The (201) surface of Y3MgSn2 [Pnma] was studied in ML-r²SCAN, where its surface energy equals 1.0 J/m2.
Within ML-r²SCAN, Y16Mg3Nb2AlV2 [R3m] is found to have an estimated band gap of 0.0 eV.